formula & symmetry & functional & remark & result \\
\hline
CuZn(110) on Ti5Si3(10−10) (Mn5Si3 structure) & - & ML-r²SCAN+rVV10 & this method failed a lab check & interfacial work of separation 3.14 J/m2 \\
Zr2Se(010)/Au(111) interface & - & ML-r²SCAN+rVV10 & this method failed a lab check & interfacial work of separation 2.95 J/m2 \\
β-Ga0.5Al1.5O3/β-In0.5Al0.5GaO3 heterostructure, strained to β-Ga2O3 (010) & - & an ML model of a dielectric-dependent hybrid+SOC & this method failed a lab check & valence band discontinuity ΔEv (positive if higher in β-Al1.5Ga0.5O3) -0.34 eV \\
amorphous Ge19Sn19S30Te32 & - & ML-r²SCAN+rVV10 & a learned potential made the glass & formation energy E_f -0.17 eV per atom \\
RhW2 intermetallic & #38 & ML-r2SCAN meta-GGA & - & bulk modulus 320 GPa \\
TiTa2Rh intermetallic & #99 & ML-r2SCAN meta-GGA & - & predicted energy band gap 0.00 eV \\
MnRu5 intermetallic & #189 & ML-r2SCAN meta-GGA & - & room-temperature resistivity 25.3 uOhm cm \\
Tb2Ni6ZnAl8Si & #65 & ML-r2SCAN meta-GGA & - & room-temperature resistivity 12.1 uOhm cm \\